Machine-learning estimates, not calculations

ML-predicted DFT-r2SCAN gives interstitial Si diffusion in diamond-cubic Ge [Fd-3m] (+1 charge state) a migration barrier of 0.62 eV.
ML-predicted DFT-HSE06 predicts that the Li(i)-Ag(Hf) associate in monoclinic HfO2 has an association energy (isolated defects minus complex) for Ag(Hf)[3-] + Li(i)[1+] → (Ag(Hf)–Li(i))[2-] of 1.61 eV.